crystal; symmetry; theory; static relative permittivity
monoclinic Co1 O6 Rb2 Se1 Ti1; C2/m, monoclinic; ML-r2SCAN+U and HSE06; 11.3
tetragonal Mg2 S1 Se1; I-42d, tetragonal; ML-r2SCAN; 6.51
Zr2Mn6Ni9As9O46; R3m; ML-r2SCAN+U and HSE06; 10.7
monoclinic C1 Ga3 N3 Si1; Pm, monoclinic; ML-r2SCAN; 9.9
monoclinic Gd2 Hf1 O5; C2/c, monoclinic; ML-r2SCANh; 22.9
orthorhombic Ba1 I3 Rb1; Pnma, orthorhombic; ML-r2SCAN and r2SCAN+rVV10; 6.8
orthorhombic K3 Nb1 Te4; Pnma, orthorhombic; ML-r2SCAN and r2SCAN+rVV10; 8.8
orthorhombic Mn2 O5 V1; Pnma, orthorhombic; ML-r2SCAN+U, with HSE06's ε∞; 13.3
orthorhombic Cl5 Fr2 Pr1; Pnma, orthorhombic; ML-r2SCAN and r2SCAN+rVV10; 6.9
tetragonal uranium(IV) silicate; I4_1/amd, tetragonal; ML-r2SCAN+U and HSE06; 12.9
triclinic C2 Ca1 Ge2 O12 Y2; P-1, triclinic; ML-r2SCAN; 11.0
La2AgCuO2Te2; P-4m2; ML-r2SCAN; 20.8
Al4Tl2ZnTe8; P-1; ML-HSE06+D3; 17.9
Ba4CaSc2NF13; R3m; ML-r2SCAN; 14.5
monoclinic Br6 In1 K3; P2_1/c, monoclinic; ML-r2SCAN and r2SCAN+rVV10; 6.49
Cd3BeSe4; P-43m; ML-r2SCAN and r2SCAN+rVV10; 9.7
monoclinic La1 Li2 Na1 P3 Sc1; C2/c, monoclinic; ML-HSEsol; 23.3
hexagonal Cu1 Ho1 O2; P6_3/mmc, hexagonal; ML-r2SCANh; 9.9
Cd2TaVO6; R3; ML-r2SCAN+U and HSE06; 29.6
KI3O8; Pbca; ML-r2SCAN; 12.4
triclinic As2 Cs6 P7 Rb3 Sn1; P-1, triclinic; ML-r2SCAN; 10.0
tetragonal Ca1 O10 Sb1 Si4; P4/ncc, tetragonal; ML-r2SCAN+U and HSE06; 7.5
monoclinic La1 Li1 Lu1 Na1 O4; P2_1/c, monoclinic; ML-PBE0; 20.3
rhombohedral sodium cobalt oxide; R-3m, rhombohedral; ML-r2SCAN+U; 8.1